According to ML-RPBE, a CuMn₄SnS₆(10-1) slab [C2, no. 5] has an Ead of N using RPBE of 1.4 eV.

According to ML-RPBE, an InWN₃(101) slab [P1, no. 1] has an adsorption energy of CO calculated with the RPBE functional of -0.8 eV.